Rough figures, taken from calculations and perturbed at random.

The approximate r2SCAN+rVV10 with HSE06 band edges result for the barrier height Φ_Bn of Cu(111) on an YF3(010) (β-YF3 structure) substrate is 4.11 eV.
Result for Li_i at the GaAs/Ge(110) heterointerface (1.46×10¹⁴ per cm²), approximate HSE06 level, solute segregation energy ΔE_seg referenced to a bulk-like site in Ge: about 0.06 eV.
Modelling substitutional As on Si site 8 (7 Ti and 2 Si neighbors) in the film of the amorphous Ti0.50Si0.50/Si contact (sample 15) with approximate r2SCAN (Ansatz, on VASP's structure), one finds that the change in n-type Schottky barrier height is about 0.0 eV.
Approximate PBE0 predicts the complex binding energy ((Ta_Hf-N_i)⁺³ formed from Ta_Hf⁺¹ + N_i⁺², isolated defects minus complex) for a nearest-neighbor Ta_Hf–N_i pair in baddeleyite-type HfO2 (remark: Ta_Hf–N_i can rearrange into a lower defect; N_i can rearrange into a lower defect) to be about -0.11 eV.
The approximate HSE06 with spin–orbit coupling prediction for the valence band discontinuity ΔE_v (positive if higher in ZnTe) of the junction between ZnTe and Hg0.6875Zn0.3125S0.25Te0.75 (substrate: ZnTe(001)) is about -0.2 eV.
The entry for diffusion of interstitial Ru in α-quartz GeO2 (doubly positive, unpaired electrons: 2) (remark: If the spin changes on the way, to 4 unpaired electrons, the barrier in r2SCAN could be as low as 0.44 eV; If the spin changes on the way, to 4 unpaired electrons, the barrier in HSE06 could be as low as 0.42 eV) records the approximate HSE06 migration barrier along [0 0 1] as 0.36 eV.
The approximate r2SCAN+rVV10 with HSE06 band edges data give the valence band discontinuity ΔE_v (positive if higher in Y2O3) for CdSe(110) (F-43m) covered by Y2O3(110) (Ia-3) as about -1.0 eV.
The table lists the approximate r²SCAN solute segregation energy at the strongest trapping site for rhodium containing dissolved indium at 500 kelvin as about -1.00 eV.
Within approximate r²SCAN, the transition level ε(+3/+2) measured from the VBM for a nearest-neighbor Al_Sc–N_O pair in C-type Sc2O3 (remark: the host may rearrange around Al_Sc–N_O(+3)) comes to 0.6 eV.
